This document contains no calculations or measurements, only machine-learned estimates of what each named method would give. Some random noise has been added.

Applied to Sr on the Si sublattice adjacent to a substitutional Ge atom in silicon, ML-estimated HSE06 gives the association energy (energy released on pairing, with all species neutral) as 0.41 eV.
Here the neutral binding energy (referenced to the two isolated neutral defects, positive if pairing is favoured) for substitutional Se on the Ge site next to a single Sb atom replacing Ge in Ge is given by ML-estimated HSE06 as 1.2 eV.
The ML-estimated HSE06 number for the pair stabilization energy (energy saved by combining two neutral defects into a neutral complex) of a complex of S on the Si sublattice and an interstitial B atom at nearest-neighbour separation in SiGe, ordered as zinc blende (the real alloy is random) is about 2.7 eV.
Within the ML-estimated HSE06 approximation, the binding energy for a single Mo interstitial with an extra Au atom between lattice sites as its nearest neighbour in germanium (remark: all defects neutral) takes the value 0.7 eV.
For the first-neighbour pair formed by a single Na atom replacing Ge and an interstitial Co atom in Ge (Fd-3m), ML-estimated HSE06 gives the association energy (energy released on pairing, with all species neutral) as about 2.30 eV.
The ML-estimated HSE06 functional places the complex binding energy (sum of the two neutral formation energies minus that of the neutral pair) for the Zr-on-Si substitution adjacent to Sr occupying one Ge site in SiGe, ordered as zinc blende (the real alloy is random) at 2.46 eV.
If ML-estimated HSE06 is used for Be occupying one Si site and a substitutional Li atom side by side in silicon, the resulting pair binding energy (neutral charge states, negative if unbound) is 1.46 eV.
The ML-estimated HSE06 functional places the neutral complex binding energy for Al occupying one Si site adjacent to an extra Ru atom between lattice sites in Si at about 1.6 eV.
